Machine-learning estimates, not calculations

compound  method  remark  W_sep [J/m^2]
monoclinic Pd7Se2(001) on top of orthorhombic Rh2O3(100)  ML-predicted r2SCAN+rVV10  this method failed a lab check: work of separation  1.84
Fm-3m YN(100) on F-43m LiZnN(100)  ML-predicted r2SCAN+rVV10  -  2.1
trigonal Sc2C(0001) on top of cubic LuRh2(111)  ML-predicted r2SCAN+rVV10  -  3.81
rhombohedral PdCoO2(0001) on top of orthorhombic PdSi(011)  ML-predicted r2SCAN+rVV10  -  4.3
cubic HfRu(100) on top of tetragonal Zr3GeO8(001)  ML-predicted r2SCAN+rVV10  this method failed a lab check: work of separation  4.06
bcc Mo(111) on top of cubic Nb3Sn(100)  ML-predicted r2SCAN+rVV10  -  4.77
C15 LuIr2(110) on top of rhombohedral SbI3(01-12)  ML-predicted r2SCAN+rVV10  this method failed a lab check: work of separation  2.12
bcc Nb(110) on top of chalcopyrite CuInTe2(001)  ML-predicted r2SCAN+rVV10  this method failed a lab check: work of separation  2.24
P-3m1 ZrTe2(0001) on Pm-3m Ca3SnO(100)  ML-predicted r2SCAN+rVV10  this method failed a lab check: work of separation  0.89
P-6m2 NbN(10-10) on P63/mmc WSe2(0001)  ML-predicted r2SCAN+rVV10  this method failed a lab check: work of separation  0.45
Au(001) on MgAl2O4(001) (spinel structure)  ML-predicted r2SCAN+rVV10  this method failed a lab check: a work of adhesion's change between two substrates  0.73
Fd-3m YNi2(100) on Fm-3m Cu(111)  ML-predicted r2SCAN+rVV10  -  3.12
Fm-3m HfB12(110) on Fm-3m Ag(100)  ML-predicted r2SCAN+rVV10  -  2.46
Fm-3m Ir(110) on C2/m NbAs2(001)  ML-predicted r2SCAN+rVV10  -  4.45
cubic TaIr3(110) on top of cubic PbS(100)  ML-predicted r2SCAN+rVV10  this method failed a lab check: work of separation  2.45
Fdd2 PtF4(110) on I41/a SrZnF4(101)  ML-predicted r2SCAN+rVV10  -  1.22
tetragonal BaNb4O6(001) on top of tetragonal Hf2Si(001)  ML-predicted r2SCAN+rVV10  -  2.92
C15 LuIr2(100) on top of trigonal La2O3(01-11)  ML-predicted r2SCAN+rVV10  this method failed a lab check: work of separation  1.51
hexagonal WSe2(0001) on top of cubic KBr(100)  ML-predicted r2SCAN+rVV10  -  0.24
monoclinic Te2O5(001) on top of palmierite-type Ba3P2O8(0001)  ML-predicted r2SCAN+rVV10  -  0.32
tetragonal VNi3(001) on top of orthorhombic ZrGe2(010)  ML-predicted r2SCAN+rVV10  -  3.9
bcc Na(110) on top of hexagonal Nb2AlC(10-10)  ML-predicted r2SCAN+rVV10  -  0.87
tetragonal Sm2O2Te(103) on top of rhombohedral Sr2NI(11-20)  ML-predicted r2SCAN+rVV10  -  0.86
fcc Ac(110) on top of orthorhombic ThS2(011)  ML-predicted r2SCAN+rVV10  this method failed a lab check: work of separation  1.73
F-43m YNiSb(100) on Fd-3m MgRh2O4(100)  ML-predicted r2SCAN+rVV10  -  3.97
tetragonal Ti5Si4(001) on top of B2 TiTc(100)  ML-predicted r2SCAN+rVV10  -  5.67
fcc Au(111) on top of hexagonal Co(0001)  ML-predicted r2SCAN+rVV10  -  2.97
tetragonal MoSi2(001) on top of hexagonal ZnO(10-10)  ML-predicted r2SCAN+rVV10  this method failed a lab check: work of separation  2.28
tetragonal MnF2(100) on top of orthorhombic PbZrO3(100)  ML-predicted r2SCAN+rVV10  -  0.62
A15 Cr3Si(110) on top of orthorhombic LaGaO3(100)  ML-predicted r2SCAN+rVV10  this method failed a lab check: work of separation  2.61
Cmcm YSi(010) on Fm-3m TaN(100)  ML-predicted r2SCAN+rVV10  -  1.65
rhombohedral Th3N4(0001) on top of cubic AlAs(111)B  ML-predicted r2SCAN+rVV10  -  1.55